# Machine-learning estimates for possibly hypothetical materials (not simulated directly)

Formula & Symmetry & System & Theory & Defect formation enthalpy ΔH$_{f}$ [eV] \\
\hline
Rb2Y2ZrTe2Se4 & P2/m & neutral Se vacancy, Se-rich & ML-r2SCAN meta-GGA & 4.2 \\
Al$_{12}$Ga$_{20}$Ni$_{17}$ & I$\bar{4}$3m, #217 & neutral nickel vacancy defect (VNi), Ni-rich & ML-r2SCAN meta-GGA & 0.3 \\
Ca$_{2}$GeO$_{4}$ (calcium orthogermanate) & Pbam, #55 & neutral calcium vacancy defect (VCa), Ca-rich & ML-r2SCAN meta-GGA & 9.2 \\
O$_{24}$Pa$_{3}$PoRu$_{4}$Sr$_{8}$ & P$\bar{1}$, #2 & neutral oxygen vacancy defect (VO), O-rich & ML-r2SCAN meta-GGA & 4.1 \\
Sr4Mg2P2S3 & P-3m1 & neutral S vacancy, S-rich & ML-r2SCAN+rVV10 & 5.4 \\
ClSr$_{4}$Te$_{3}$ & I4/mmm, #139 & neutral chlorine vacancy defect (VCl), Cl-rich & ML-r2SCAN+rVV10 & 4.5 \\
Li$_{3}$VO$_{4}$ (lithium orthovanadate) & C2/c, #15 & neutral vanadium vacancy defect (Va$_{V}$), V-rich & ML-r2SCAN meta-GGA & 12.7 \\
HfPt$_{8}$ & I4/mmm, #139 & neutral platinum vacancy defect (VPt), Pt-rich & ML-r2SCAN meta-GGA & 0.9 \\